Values estimated by a neural network for real and hypothetical materials (not first-principles results):

Y3In (P63/mmc), (20-21) surface / ML-r2SCAN meta-GGA / WF 3.3 eV
monolayer SnO supported on Ti3C2Cl2 / ML-r2SCAN+rVV10 / ideal work of separation (unrelaxed) 0.2 J m⁻²